Calculated results with some random noise added

[approximate HSE06] monoclinic HfO2 (space group P21/c), Ba on Hf's site next to Y on Hf's site (remark: Ba_Hf–Y_Hf(0) has rearranged away from the named sites; the host may rearrange around Ba_Hf–Y_Hf(0); the host may rearrange around Ba_Hf(+1); a lower state of Ba_Hf(+1) may be missing): binding energy (positive if they attract) (Ba_Hf(+1) + Y_Hf(-1) → Ba_Hf–Y_Hf(0)) = 0.07 eV